# Predictions of a model fitted to DFT for possibly hypothetical materials (not simulated directly)

## BaCa2Te3 (P-3c1)
ML-r²SCAN and r²SCAN+rVV10 results
highest polar longitudinal frequency: 213 cm-1

## triclinic AgGaO7V2 (P-1, No. 2)
ML-r²SCAN+U and HSE06 results
highest polar longitudinal frequency: 1010 cm-1

## trigonal PbTe2 (P3_1, No. 144)
ML-r2SCAN meta-GGA results
highest polar longitudinal frequency: 148 cm-1

## monoclinic Br2CoH8Mo2N2O8 (C2/c, No. 15)
ML-r²SCAN+rVV10 and HSE06 results
highest polar longitudinal frequency: 3632 cm-1

## orthorhombic CaO7V3 (Pmmn, No. 59)
ML-PBEsol+U results
highest polar longitudinal frequency: 1052 cm-1

## monoclinic GeO3Sn (P2_1/c, No. 14)
ML-r²SCAN and r²SCAN+rVV10 results
highest polar longitudinal frequency: 848 cm-1

## hexagonal Cu4Li4Mg8S3Te9 (P6_3/mmc, No. 194)
ML-r2SCAN meta-GGA results
highest polar longitudinal frequency: 389 cm-1

## orthorhombic B4Cu2GeP12Zn (Pbcn, No. 60)
ML-r²SCAN+rVV10 and r²SCAN results
highest polar longitudinal frequency: 773 cm-1

## monoclinic AuCuSe4 (P2_1/m, No. 11)
ML-r2SCAN meta-GGA results
highest polar longitudinal frequency: 246 cm-1

## triclinic dipotassium ditungstate (P-1, No. 2)
ML-r2SCAN meta-GGA results
highest polar longitudinal frequency: 975 cm-1

## AlSnF7 (P3121)
ML-r2SCAN meta-GGA results
highest polar longitudinal frequency: 762 cm-1

## monoclinic GaIn3Na4S4Te4 (Cc, No. 9)
ML-r²SCAN and r²SCAN+rVV10 results
highest polar longitudinal frequency: 367 cm-1